Estimated by a model fitted to DFT

[ML-HSE] Si [#227], migration of the B_Si–V_Si pair, diamond-cubic, q = -2: migration barrier = 2.2 eV
[surrogate HSE] θ-Al2O3 [C2/m], C on O's site next to Lu on Al's site (remark: shallow levels aren't counted): transition level above valence band (-1/-2) = 4.73 eV
[ML-estimated HSE] zinc blende ZnTe, Mn_i-Mo_Zn: binding energy (positive if they attract) (Fermi level at the valence band's top) = -0.23 eV
[surrogate HSE] wurtzite GaN [#186], Mn_Ga-K_Ga (remark: shallow levels aren't counted): transition level below conduction band (-2/-3) = 0.21 eV
[ML-HSE] AlN [#186], Ti_i migration, wurtzite, q = 0: migration barrier = 1.58 eV
[ML-predicted HSE] SiC [#216], migration of the La_Si–V_Si pair, 3C, q = +3: migration barrier = 6.32 eV
[surrogate HSE] monoclinic HfO2 [P21/c], B on Hf's site next to Sn on Hf's site: binding energy (positive if they attract) (Fermi level at the conduction band's bottom) = -0.15 eV
[ML-predicted r²SCAN] TaC [Fm-3m], Al migration by the vacancy mechanism, rock-salt, on C's site, paired with a vacancy of C: migration barrier = 4.14 eV
[ML-predicted HSE] rutile TiO2, F_i-Sc_Ti: binding energy (positive if they attract) (Sc_Ti(-1) + F_i(0) → Sc_Ti–F_i(-1)) = 0.18 eV
[ML-estimated r²SCAN] ZrO2 [#14], migration of the C_O–V_O pair, monoclinic, q = -2: migration barrier = 2.81 eV
[ML-estimated HSE] zinc blende InP [#216], K_i-Al_In: binding energy (positive if they attract) (Al_In(0) + K_i(+1) → Al_In–K_i(+1)) = 0.01 eV
[surrogate r²SCAN] GaAs [#216], Cr_i migration, zinc-blende, q = +3: migration barrier = 1.25 eV